# Estimates from a network trained on simulations for real and hypothetical materials (not first-principles results)

## Pnma SrSnO3(010) on I4/mmm SrO2(001)
ML-r²SCAN+rVV10 results
remark: this method failed a lab check
ideal work of separation (W_sep): 1.00 J/m²

## Cr5InS8 (P1), As_S defect
an ML model of the study of a defect (r²SCAN+rVV10, against HSE06's band edges) results
remark: further charges may be stable
defect formation energy E_f (EF at midgap, most favorable chemical potentials): 1.02 eV

## amorphous Dy0.6Pr0.4O1.5 on GaN
ML-r²SCAN with hybrid band edges results
remark: a learned potential made the glass; this method failed a lab check; 4f levels left out
electron barrier from the semiconductor into the insulator: 1.37 eV

## Ag6Mg5Ti (Immm)
ML-r²SCAN results
plasma frequency: 4.10 eV

## Ti3WOs4 (I4/mmm), (103) surface
ML-r²SCAN results
electron work function: 4.09 eV

## VO(SeO3)·H2O(11-2) (P-1)
ML-r²SCAN results
E_vac − E_VBM: 5.67 eV

## AsP3 (Cm)
ML-r²SCAN and r²SCAN+rVV10 results
ε(0): 9.9

## HfCa3Sr3O8 (Fm-3m), O_i defect
ML-HSE06 results
remark: further charges may be stable
trap level Et − Ev (0/−1): 3.02 eV

## Cd0.0625Mg0.9375Se0.9375Te0.0625/Al0.875Ga0.125As0.8125Sb0.1875 heterojunction, coherently strained to (001)-oriented In0.25Al0.75As
ML-HSE06 with spin–orbit coupling results
remark: this method failed a lab check
hole barrier from the first layer into the second layer: -1.39 eV

## CrCo3Ni6As2Ir (P-43m)
ML-r²SCAN results
shear modulus G: 71 GPa

## Li2Se (Fm-3m)
ML-r²SCAN+rVV10 results
bulk modulus B0: 36.7 GPa

## Mo5FeMg4Ca10O30 (P-1)
ML-HSE06 results
predicted E_gap: 1.23 eV

## LaRu2 on an InGaAs2(110) substrate
ML-r²SCAN results
interface energy per unit area: -1.40 J/m²

## AlScMg3O6 (R3m)
ML-r²SCAN results
predicted E_gap: 4.25 eV

## K4Cd2Si4Se11S (P-1)
ML-r²SCAN+rVV10 results
average linear thermal expansion coefficient at 300 K: 21.8 ppm/°C

## Al13Fe4 (C2/m)
ML-r²SCAN results
plasma frequency: 1.74 eV

## FeLiCsS2 (Cmme), T = 300 K
ML-r²SCAN results
lattice contribution to thermal conductivity in the isotopically pure limit: 2.38 W m⁻¹ K⁻¹

## RhAgLa2O6 (P-1)
ML-r²SCAN results
mh*: 4.1 m_0

## SnCd2BeTe3As2 (P4/mbm)
ML-r²SCAN results
average linear thermal expansion coefficient at 300 K: 11.8 ppm/°C

## AlKS2 (P-4m2), temperature: 300
ML-r²SCAN results
average LTC at 300 K excluding isotope scattering, from r2SCAN Boltzmann transport calculations: 6.5 W m⁻¹ K⁻¹

## MgSc4HfN6 (P-1)
ML-HSE06 results
predicted E_gap: 1.29 eV

## Ba7O6S (R-3)
ML-r²SCAN results
shear modulus G: 31.4 GPa

## amorphous SiO2/HfO2 stack with an oxide layer whose cations are 75% magnesium and 25% technetium
ML-r²SCAN results
remark: a learned potential made the glass; this method failed a lab check; the HfO2 is largely crystalline
threshold voltage shift: -0.326 V

## Al29Sn6As18Se47 glass
ML-r²SCAN with HSE06's shift results
remark: a learned potential made the glass; this method failed a lab check
predicted band gap energy by the Tauc method: 1.80 eV